Estimated by a model fitted to DFT

bixbyite Sc2O3, substitutional Li on the Sc sublattice next to substitutional Nb on the Sc sublattice
functional: ML-HSE06
energy gain upon Li_Sc(-2) + Nb_Sc(+1) → Li_Sc–Nb_Sc(-1): 0.73 eV

zircon-type HfSiO4, Be on Si's site next to Si on Hf's site
functional: estimated HSE06
binding energy when E_F lies at the valence band's top: 0.67 eV

β-Ga2O3, complex of S occupying one O site and a single Ni interstitial at nearest-neighbour separation
functional: estimated HSE06
binding energy (positive if they attract) (S_O(+2) + Ni_i(+2) → S_O–Ni_i(+4)): -0.86 eV

HfZrO4 [Pc], Li on Hf's site next to Na on Hf's site, an ordered alloy
functional: ML-predicted HSE06
remark: shallow levels aren't counted
transition level above valence band (-2/-4): 1.95 eV

rutile SnO2 [P42/mnm], single Te atom replacing O and Zn occupying one Sn site side by side
functional: estimated HSE06
remark: shallow levels aren't counted
energy of the +6/+5 transition above the valence band top: 0.27 eV

sapphire (Al2O3), Fe_Al-Cr_i complex
functional: surrogate HSE06
pair binding energy at total charge +2: 0.41 eV

h-BN, C_B-F_i pair
functional: ML-estimated HSE06
remark: shallow levels aren't counted
ε(0/-1) above the valence band maximum: 5.13 eV

4H-SiC, Be_Si substitution paired with a N_i interstitial
functional: ML-estimated HSE06
remark: shallow levels aren't counted
ε(+2/+1) − E_V: 0.13 eV

wurtzite AlN, Hf on Al's site next to Se on N's site
functional: ML-estimated HSE06
remark: shallow levels aren't counted
E(0/-1) − E_VBM: 5.42 eV

monoclinic HfO2, nearest-neighbour configuration of one As atom in place of a host O atom and an empty O lattice site
functional: ML-predicted HSE06
fixed-charge binding energy for As_O(-1) + v_O(-2) → As_O–v_O(-3): 0.64 eV

baddeleyite (ZrO2), complex of a Mo_Zr substitution and Si on the Zr site
functional: estimated HSE06
binding energy when E_F lies at the conduction band's bottom: -0.28 eV

SiO2, substitutional Te on the O sublattice diffusing with a O vacancy, q = 0, α-quartz
functional: ML-estimated HSE06
migration barrier: 5.12 eV